Rough figures, taken from calculations and perturbed at random

Formula; Space group; Case; Theory; Remark; Result
diamond cubic Si; -; complex of germanium in place of one silicon atom and interstitial carbon; approximate HSE06; -; association energy for Ge_Si(0) + C_i(+1) → Ge_Si–C_i(+1) 0.26 eV
HfO2; Pca21; nearest-neighbor pair of the O vacancy and substitutional C on the O sublattice; approximate HSE06; -; energy released by the reaction C_O(-2) + v_O(-2) → C_O–v_O(-4) 0.13 eV
α-Al2O3; -; Zn at a site normally held by Al paired with Hf on the Al sublattice at nearest-neighbour distance; approximate HSE06; Hf_Al–Zn_Al(-2) is lower with its parts further apart; energy of the -1/-2 transition above the valence band top 7.54 eV
w-AlN; -; nearest-neighbour pair of substitutional Zr on the Al site and O substituting for N; approximate HSE06; -; thermodynamic charge transition level (-1/-2) from the valence band 5.36 eV
bixbyite Y2O3; -; Cl in place of one O atom; approximate HSE06; -; thermodynamic charge transition level (+1/0) from the valence band 4.85 eV
4H-SiC; -; single C interstitial in the first coordination shell of the S_C substitutional defect; approximate HSE06; -; complex binding energy, S_C(+2) + C_i(-1) → S_C–C_i(+1) 0.93 eV
wurtzite GaN; -; Ge on Ga's site next to interstitial F; approximate HSE06; F_i can rearrange into a lower defect; binding energy for all-neutral constituents 2.79 eV
zinc-blende GaAs; -; Te on the As site paired with a missing As atom; approximate HSE06; "the host may rearrange around Te_As–v_As(0); Te_As–v_As can rearrange into a lower defect"; transition level above valence band (+2/0) 0.38 eV
Hf0.5Zr0.5O2 in hafnia's polar orthorhombic form, with Hf and Zr in alternate (001) planes; -; W_Hf-V_Zr complex; approximate HSE06; a level of W_Hf–v_Zr may be missing; -3/-4 thermodynamic level (from VBM) 4.54 eV
cubic CaF2; -; Ca vacancy adjacent to the Ca monovacancy; approximate HSE06; "the host may rearrange around v_Ca–v_Ca(0); the host may rearrange around v_Ca–v_Ca(-1)"; ε(0/-1) above the valence band maximum 1.14 eV
ZrO2; P21/c; interstitial manganese diffusion, monoclinic, charge +2, unpaired electrons: 3; approximate r2SCAN; "If the spin changes on the way, to 5 unpaired electrons, the barrier in r2SCAN could be as low as 2.84 eV; If the spin changes on the way, to 5 unpaired electrons, the barrier in HSE06 could be as low as 2.46 eV"; rate-limiting migration barrier (along [1 0 1]) 3.34 eV
quartz-type GeO2; -; interstitial H beside a Si_Ge substitution; approximate HSE06; "the host may rearrange around Si_Ge–H_i(-1); the host may rearrange around H_i(-1)"; binding energy (positive if they attract) (Si_Ge(0) + H_i(-1) → Si_Ge–H_i(-1)) 0.33 eV
zinc-blende InP; -; N substituting P and migrating via a P vacancy [-1]; approximate r2SCAN; -; hopping barrier for long-range diffusion (in all three dimensions) 2.06 eV
diamond-cubic Ge; Fd-3m; complex of a Ga_Ge substitution and Sb substituting for Ge; approximate HSE06; -; binding energy (positive if they attract) (between neutral defects) 0.79 eV
Si2N2O; Cmc21; B-on-Si substitution and one C atom in place of a host N atom on neighbouring sites; approximate HSE06; B_Si–C_N can rearrange into a lower defect; charge-neutral pair binding energy 0.91 eV
beta-Si3N4; -; extra, interstitial oxygen atom next to an oxygen atom at an interstitial site; approximate HSE06; O_i–O_i can rearrange into a lower defect; 0/-1 level relative to the VBM 1.88 eV
WSe2; -; mobile interstitial C carrying total charge 0, bulk 2H; approximate r2SCAN; -; diffusion barrier (within the (0 0 1) plane) 2.17 eV
MgO; Fm-3m; nitrogen on the oxygen site; approximate HSE06; -; thermodynamic +1/0 level above the valence band 1.11 eV
tetragonal rutile SnO2; -; substitutional Nb on the Sn site and the Sn monovacancy side by side; approximate HSE06; Nb_Sn–v_Sn can rearrange into a lower defect; thermodynamic -2/-3 level above the valence band 2.18 eV
orthorhombic NiSi; -; Mo on Ni moving with a neighbouring V_Ni; approximate r2SCAN; -; rate-limiting migration barrier (along [0 1 0]) 2.72 eV
Rh; -; substitutional Sn on the Rh sublattice diffusing with a Rh vacancy, fcc; approximate r2SCAN; -; migration barrier (in all three dimensions) 1.67 eV
diamond; -; one Sn atom in place of a host C atom and a single H interstitial on neighbouring sites; approximate HSE06; -; binding energy (positive if they attract) (between neutral defects) -0.25 eV
hexagonal BN; -; vacancy left by a missing B atom directly beside the N vacancy; approximate HSE06; the host may rearrange around v_B–v_N(+1); ε(+1/0) measured down from the conduction band edge 5.04 eV
α-quartz SiO2; -; Hf in place of one Si atom beside Ga in place of one Si atom; approximate HSE06; "Ga_Si–Hf_Si(0) has rearranged away from the named sites; Ga_Si–Hf_Si(-1) is lower with its parts further apart"; transition level above valence band (0/-1) 1.63 eV
hexagonal La2O3; P-3m1; complex of a F_O substitution and the La vacancy; approximate HSE06; "F_O–v_La can rearrange into a lower defect; a level of F_O(0) may be missing"; stabilization energy of the pair in F_O(0) + v_La(-3) → F_O–v_La(-3) 0.31 eV
wurtzite ZnO; -; interstitial Li, q = +1; approximate r2SCAN; -; activation energy for migration (along [0 0 1]) 0.36 eV
WS2; P63/mmc; 0 state of Fe on interstitial sites, bulk 2H, unpaired electrons: 2; approximate HSE06; -; migration barrier (within the (0 0 1) plane) 0.57 eV
fcc Ag; -; Au on Ag moving with a neighbouring V_Ag; approximate r2SCAN; -; migration enthalpy (in all three dimensions) 0.71 eV
In0.5Ga0.5As, with In and Ga in alternate (001) planes (the real alloy is mostly random); -; one H atom in an interstitial position adjacent to the Be_Ga substitutional defect; approximate HSE06; -; binding energy with the Fermi level at mid-gap 0.43 eV
β-Ga2O3; -; single Ca atom replacing Ga paired with one N atom in place of a host O atom at nearest-neighbour distance; approximate HSE06; -; energy of the -1/-2 transition above the valence band top 2.93 eV
InGaZnO4; P2/m; interstitial H paired with a single W atom replacing In at nearest-neighbour distance, an ordered alloy; approximate HSE06; -; thermodynamic charge transition level (+3/+2) from the valence band 2.48 eV
zircon, ZrSiO4; -; diffusing As interstitials with charge +3; approximate r2SCAN; -; activation energy for migration (along [0 0 1]) 1.32 eV